# ML estimates for known or invented materials (not calculations)

1. Pnma CaSc2O4(100) on Fm-3m NaI(100): ML-r2SCAN+rVV10 (remark: this method failed a lab check) ideal work of separation 0.57 J m-2
2. Ta2AlC (0001)/Cu2CdSnTe4 (001) interface: ML-r2SCAN+rVV10 (remark: this method failed a lab check) ideal work of separation 2.66 J m-2